Predictions of a model fitted to DFT for possibly hypothetical materials (not calculations):

BaPt₄P₆(112̄0) surface (space group R3̄, #148), from the bulk band edges / ML-HSE06 hybrid DFT / ionization energy 4.6 eV
BiF₅(0 0 1) surface (space group I4/m, #87), from the bulk band edges / ML-HSE06 hybrid DFT / ionization energy 12.0 eV
MgSiAsP (space group Cc), O on As's site / ML-HSE06 hybrid DFT (remark: further charges may be stable) / transition level above valence band (+1/0) 1.0 eV
amorphous As37Ta18Se37Te8 / ML-r2SCAN meta-GGA (remark: a learned potential made the glass) / static dielectric constant 16
Cu₃Ge(100) [Pmmn]/CuSbS₂(001) [Pnma] / ML-r²SCAN+rVV10 with HSE06 band edges (remark: this method failed a lab check) / electron barrier 0.6 eV
WC(101̄0) [P6̄m2] grown on GdNbO₄(010) [C2/c] / ML-r²SCAN+rVV10 (remark: this method failed a lab check) / work of separation 0.7 J/m²
body-centered cubic Ge (space group Im3̄m, #229), dilute Co impurity / ML-r2SCAN meta-GGA / heat of solution from its element 0.8 eV
Ba₅(BO₃)₃F (space group Pnma, #62) / ML-r2SCAN meta-GGA / estimated band gap 4.7 eV